Formula  Space group  System  Method  Remark  Result
AcZrSbO$_6$  #33  -  ML-PBE0  -  electronic permittivity 3.77
TiTaTc2  Fm-3m  (110) surface  ML-r²SCAN  -  work function 4.57 eV
RbNdZnTe$_3$  #63  temperature: 300  ML-r2SCAN+rVV10  -  mean lattice thermal conductivity with one isotope of each element at 300 K by the Boltzmann equation in r2SCAN 0.86 W/(m K)
Mo3Ge on β-Ga2O3(-201)  -  -  ML-r²SCAN  -  interface energy 1.17 J/m²
MgIn$_7$Nb$_8$F$_{48}$  #148  -  ML-HSE06  -  estimated band gap 0.21 eV
SrAg$_6$F$_8$  #148  -  ML-r²SCAN  -  static dielectric constant 12.0
a-(P$_2$O$_5$)$_{0.81}$(Nb$_2$O$_5$)$_{0.19}$  -  -  ML-r2SCAN+rVV10  a learned potential made the glass  formation energy -2.32 eV/atom
Si(001) with a MnCoSi overlayer  -  -  ML-r2SCAN with HSE06 band edges  this method failed a lab check  electron barrier 0.52 eV
crystalline V$_3$AlN$_4$/a-HfO$_2$ gate stack, with 2 interfacial O atoms per nm²  -  -  ML-r²SCAN  a learned potential made the glass; this method failed a lab check  effective work function 4.44 eV
AuGeSe$_3$  #12  -  ML-r2SCAN+rVV10  -  bulk modulus 28.9 GPa
AlAs$_{0.0625}$P$_{0.9375}$/In$_{0.1875}$Al$_{0.8125}$As$_{0.875}$P$_{0.125}$ heterojunction, (001) orientation, at the in-plane lattice constant of GaAs  -  -  ML-HSE06 + SOC  this method failed a lab check  electron barrier from the first layer into the second 0.46 eV
CaTi$_2$ZnPbO$_7$  #44  -  ML-r2SCAN and r2SCAN+rVV10  -  electronic permittivity 5.57
Mo(Zr) alloy at 600 K  -  -  ML-r²SCAN  -  free energy of segregation to grain boundaries -0.62 eV
Hf$_6$TiCu$_3$Sn$_{12}$  #69  -  ML-r2SCAN, quasi-harmonic to first order  -  mean linear thermal expansion at 300 K by r2SCAN 12.7 10⁻⁶/K
SrNb$_2$O$_5$  #139  -  ML-r²SCAN  -  shear modulus 87 GPa
LaPdAgGa2  P4/nmm  -  ML-r²SCAN  -  bulk modulus 92 GPa
MnAlSi  #107  Mg on the Si site (Mg$_{Si}$), in the growth environment that most promotes this defect  ML-r2SCAN with HSE06 band edges  further charges may be stable  formation energy with Fermi level in mid gap 1.74 eV
Ga$_3$Y/a-Al$_2$O$_3$ gate stack  -  -  ML-r²SCAN  a learned potential made the glass; this method failed a lab check  effective work function 3.62 eV
Ru5CuSi4  P4/mmm  -  ML-r²SCAN  -  plasma frequency 5.73 eV
Cu$_3$WO$_5$(101) slab  #11  -  ML-r2SCAN+U  -  ionization potential 5.61 eV
Sr$_8$GaAg$_{10}$GePd$_{14}$  #44  -  ML-r²SCAN  -  plasma frequency 3.17 eV
LiNiAs$_2$Pd  #166  -  ML-r²SCAN  -  resistivity at 300 K 32.5 μΩ cm
fcc Au  -  Ti as a dilute alloying solute  ML-r²SCAN  -  heat of solution from its element -1.16 eV
Ni$_8$O  #6  -  ML-r²SCAN  -  shear modulus 75 GPa
KPbBi(001) slab  #62  -  ML-r²SCAN  -  surface energy 0.18 J/m2
Hf3Pt2CuGaSn2  Imm2  (010) surface  ML-r²SCAN  -  surface energy 1.94 J/m2
Hf$_2$Fe$_2$In  #194  -  ML-r²SCAN  -  resistivity at 300 K 53 μΩ cm
K$_3$Li$_3$Cu$_5$Ag$_4$Mo$_6$O$_{28}$(111) slab  #215  -  ML-r²SCAN  -  surface energy 0.53 J/m2
Y$_4$Cu$_3$Zn  #47  -  ML-r²SCAN  -  shear modulus 36.7 GPa
ZnO(000$\bar{1}$) with a TiPt$_8$ overlayer  -  -  ML-r²SCAN  -  interface energy 0.91 J/m²
Ca$_3$P$_2$F  #15  -  ML-HSE06  -  estimated band gap 1.97 eV
TaAs$_2$S$_2$  #166  -  ML-HSE06  -  estimated band gap 0.00 eV